A fitted model's guesses for known or invented materials (not first-principles results)

Formula & Symmetry & Functional & Remark & Predicted electronic band gap [eV] \\
\hline
MgTiNiSi & F-43m & ML-HSE06 hybrid DFT & - & 0.04 \\
SrMnTeO$_6$ & P312 & ML-HSE06 hybrid DFT & - & 4.29 \\
Ca2GeN2 & Cmce & ML-HSE06 hybrid DFT & - & 0.00 \\
HoErAlGaCo$_2$ & C2/m & ML-HSE06 hybrid DFT & 4f levels left out & 0.00 \\
CoScSn & F$\bar{4}$3m & ML-HSE06 hybrid DFT & - & 0.00 \\
CuNiPdSe4 & Imma & ML-HSE06 hybrid DFT & - & 0.00 \\
Al$_2$PbS$_2$O$_8$F$_4$ & C2 & ML-HSE06 hybrid DFT & - & 6.97 \\
Cs$_2$Cu$_2$PaS$_4$ & C2/m & ML-HSE06 hybrid DFT & - & 1.59 \\
C4H5N2O3In & P21/c & ML-HSE06 hybrid DFT & - & 5.14 \\
Ce$_2$Zr$_4$Ti$_3$S$_3$O$_6$ & P2$_1$2$_1$2$_1$ & ML-HSE06 hybrid DFT & - & 0.04 \\
Sr$_8$RhSi$_2$O$_{14}$ & C2 & ML-HSE06 hybrid DFT & - & 2.10 \\
GaCu$_2$SiGeSe$_5$ & I$\bar{4}$2m & ML-HSE06 hybrid DFT & - & 0.24 \\
SrCdGeSe4 & P21/m & ML-HSE06 hybrid DFT & - & 2.18 \\
Cs$_2$TlIrOF$_5$ & I4mm & ML-HSE06 hybrid DFT & - & 1.94 \\
ordered Mg$_{0.75}$Cd$_{0.25}$Te & I$\bar{4}$2m & ML-HSE06 hybrid DFT & - & 2.85 \\
ordered Hg$_{0.4}$Cd$_{0.6}$Se & Cmc2$_1$ & an ML model of an optimally tuned hybrid with spin-orbit coupling & - & 0.98 \\
LiCd2GaHg2Te6 & I-42d & ML-DD-r2SCANH with spin-orbit coupling & - & 1.21 \\
K$_3$Tl(TeO$_3$)$_2$ & P3 & ML-HSE06 hybrid DFT & - & 3.82 \\
AcPrS$_3$ & Pnma & ML-HSE06 hybrid DFT & 4f levels left out & 1.90 \\
Cu$_3$HgI$_3$ & P6$_3$mc & ML-HSE06 hybrid DFT & - & 2.01 \\
Mg$_{23}$Cr$_7$HfGeN$_{32}$ & Cm & ML-HSE06 hybrid DFT & - & 2.36 \\
Sr$_3$GeAs$_4$ & Pnma & ML-HSE06 hybrid DFT & - & 1.17 \\
Ca5Al2TlInGe2Te5 & P-3m1 & ML-G0W0 with spin-orbit coupling & - & 0.65 \\
La$_5$Yb$_3$Mg$_2$Au$_{20}$ & Pmm2 & ML-HSE06 hybrid DFT & - & 0.00 \\